Learned estimates of DFT results for real and hypothetical materials (not calculations).

SrTiIn2Cu5 (Pm-3m) | ML-r2SCAN meta-GGA | reflectance at 650 nm: 53.4 %